Estimates, from a fitted model

For each compound: ML-estimated atomic volume [Å³ per atom]; ML-estimated heat of formation [eV/atom]; ML-estimated volume modulus [GPa]
Pd$_7$Sb$_4$Sm$_3$ is 19.8 -0.93 106
Ba$_3$CdH$_6$O$_6$ is 13.2 -1.81 38.1
H$_{12}$P$_2$CPbO$_{11}$Br$_2$ is 11.5 -1.27 25.0
BeNaP is 17.2 -0.57 48.5
KNa$_2$O$_4$V is 15.0 -2.33 42.9
YbC4 (space group I4/m) is 11.0 -0.16 131
K$_{1.23}$MgAg$_{0.77}$C$_2$O$_6$ is 12.6 -1.89 59
CsNiO$_9$Ta$_3$ is 14.1 -2.75 121
Mn₆CW₆ is 12.7 -0.03 280
AuEuGa$_3$ is 20 -0.59 72
BaGe2Te5 is 34 -0.60 22.0
Ge$_2$O$_7$S$_3$Tm$_4$ is 14.6 -2.86 121
BiCl$_6$Cs$_2$Li (space group Fm$\bar{3}$m) is 30 -1.77 20.5
Au$_2$Rb$_2$S$_4$Sn is 28 -0.75 16.6
AgCd2InSe4 is 28 -0.58 47.6
AlCuSnSe4 is 25 -0.64 40.5
Nd$_{0.06}$La$_{0.94}$PdTl (space group P$\bar{6}$2m) is 24 -0.74 72
Cs2Na2Nd4Nb2O13 is 16.1 -3.08 81
DyGeO$_6$Sb is 12.1 -2.48 164
As$_7$Dy$_{12}$Fe$_2$Ga$_2$Na$_2$ is 23 -1.03 74
Br$_6$C$_5$O$_5$ is 20 -0.44 8.7
PdSeSi is 17.8 -0.53 112
CaGa$_2$P$_2$ is 21 -0.83 71
CdH$_6$Na$_2$O$_9$Si$_2$ is 10.2 -1.88 49.0